| crystal | symmetry | theory | cohesive energy with SOC [eV/atom] |
|---|---|---|---|
| Sr2CoSi | Amm2 | ML-r²SCAN | 3.42 |
| triclinic HfPNO7 | P1 | ML-r²SCAN | 5.52 |
| orthorhombic CrPdB | Cmcm | ML-r²SCAN | 4.86 |
| Cs4Al2Zn3Ga4Te14 | P-1 | ML-r2SCAN+rVV10 | 2.89 |